Machine-learning estimates, not calculations

TaO2(100) [P4_2/mnm] grown on TiSi2(010) [Fddd] was studied in ML-estimated r2SCAN+rVV10, where its work of separation equals 1.66 J/m². Within ML-estimated r2SCAN+rVV10, LaZn(110) [Pm-3m] grown on NdSb(100) [Fm-3m] is found to have a work of separation of 1.29 J/m². the interface between Ga(010) and LiCl(001) was studied in ML-estimated r2SCAN+rVV10 (remark: this method failed a lab check: a work of adhesion's change between two substrates), where its work of separation equals 0.26 J/m². SrMg(110) [Pm-3m] grown on YSi2(11-20) [P6/mmm] was studied in ML-estimated r2SCAN+rVV10, where its work of separation equals 1.42 J/m². Within ML-estimated r2SCAN+rVV10, the interface between Ca(001) and YSi(111) (remark: this method has passed no lab check, and failed one on pairs that react) is found to have a work of separation of 1.28 J/m². I-42m NiSi3P4(100) on R-3c LaAlO3(01-12) was studied in ML-estimated r2SCAN+rVV10, where its work of separation equals 1.38 J/m². Within ML-estimated r2SCAN+rVV10, Pbam Ru5Si3(110) on Fm-3m KBr(110) (remark: this method failed a lab check: work of separation) is found to have a work of separation of 0.66 J/m². LiC(011) [Immm] grown on DyNiSb(100) [F-43m] was studied in ML-estimated r2SCAN+rVV10, where its work of separation equals 1.09 J/m². Within ML-estimated r2SCAN+rVV10, Co(10-11) [P6_3/mmc] grown on CdSe(110) [F-43m] (remark: this method failed a lab check: work of separation) is found to have a work of separation of 1.53 J/m². Within ML-estimated r2SCAN+rVV10, Fm-3m BaF2(110) on Fd-3m ZnRh2O4(110) is found to have a work of separation of 1.38 J/m². NbN(100) [Fm-3m] grown on ZrC(100) [Fm-3m] was studied in ML-estimated r2SCAN+rVV10, where its work of separation equals 1.71 J/m². Within ML-estimated r2SCAN+rVV10, CaI2(0001) [P-3m1] grown on AlP(100) [F-43m] is found to have a work of separation of 0.22 J/m². TiO(20-1) [C2/m] grown on Ni3Sn4(001) [C2/m] was studied in ML-estimated r2SCAN+rVV10, where its work of separation equals 2.52 J/m². Pnma Sb2S3(100) on Pna21 CdP2(100) was studied in ML-estimated r2SCAN+rVV10, where its work of separation equals 0.35 J/m². Within ML-estimated r2SCAN+rVV10, Cmcm NbB(010) on I41md NbP(103) is found to have a work of separation of 4.54 J/m². Within ML-estimated r2SCAN+rVV10, the interface between CuPd(110) and TaSi2(11−21) (remark: this method has passed no lab check, and failed one on pairs that react) is found to have a work of separation of 3.69 J/m². Nb2Se(100) [C2/m] grown on Co(111) [Fm-3m] was studied in ML-estimated r2SCAN+rVV10, where its work of separation equals 2.94 J/m². Within ML-estimated r2SCAN+rVV10, SiC(110) [F-43m] grown on GeO2(101) [P4_2/mnm] is found to have a work of separation of 3.3 J/m². Within ML-estimated r2SCAN+rVV10, Cmcm Sr3Sn2O7(100) on Fm-3m RbH(100) is found to have a work of separation of 0.83 J/m². Within ML-estimated r2SCAN+rVV10, the interface between Ag(111) and corundum-structured Al2O3(11−20) (remark: this method failed a lab check: a work of adhesion's change between two substrates) is found to have a work of separation of 0.74 J/m². Within ML-estimated r2SCAN+rVV10, Ta2Ni(110) [I4/mcm] grown on Se(10-10) [P3_121] (remark: this method failed a lab check: work of separation) is found to have a work of separation of 4.34 J/m². Cu(001) on Si3N4(0001) (α-silicon nitride structure) was studied in ML-estimated r2SCAN+rVV10 (remark: this method failed its lab check), where its work of separation equals 1.93 J/m². the interface between Pd(111) and Si-terminated W5Si3(110) was studied in ML-estimated r2SCAN+rVV10 (remark: this method has passed no lab check, and failed one on pairs that react), where its work of separation equals 4.22 J/m². Ti3Se4(11-20) [P6_3/m] grown on Ba2PbO4(110) [I4/mmm] was studied in ML-estimated r2SCAN+rVV10 (remark: this method failed a lab check: work of separation), where its work of separation equals 1.08 J/m². Within ML-estimated r2SCAN+rVV10, ZrSiO4(100) [I4_1/amd] grown on Ba2ZrO4(110) [I4/mmm] is found to have a work of separation of 1.77 J/m². the interface between Ca(001) and KBr(110) was studied in ML-estimated r2SCAN+rVV10 (remark: this method failed a lab check: a work of adhesion's change between two substrates), where its work of separation equals 0.37 J/m². Zr3AlN(010) [Cmcm] grown on Ta2Ni(110) [I4/mcm] was studied in ML-estimated r2SCAN+rVV10, where its work of separation equals 4.9 J/m². I41/a BaAu2O4(112) on Pnma Rb2ZnCl4(001) was studied in ML-estimated r2SCAN+rVV10, where its work of separation equals 0.7 J/m². NbIr(110) [P4/mmm] grown on CuPN2(101) [I-42d] was studied in ML-estimated r2SCAN+rVV10 (remark: this method failed a lab check: work of separation), where its work of separation equals 3.96 J/m². VB(010) [Cmcm] grown on InP(100) [F-43m] was studied in ML-estimated r2SCAN+rVV10 (remark: this method failed a lab check: work of separation), where its work of separation equals 3.63 J/m². Re(10-10) [P6_3/mmc] grown on SrO(100) [Fm-3m] was studied in ML-estimated r2SCAN+rVV10 (remark: this method failed a lab check: work of separation), where its work of separation equals 1.15 J/m². Ni(001) on MgB2(10−11) (aluminium diboride structure) was studied in ML-estimated r2SCAN+rVV10 (remark: this method has passed no lab check, and failed one on pairs that react), where its work of separation equals 4.25 J/m².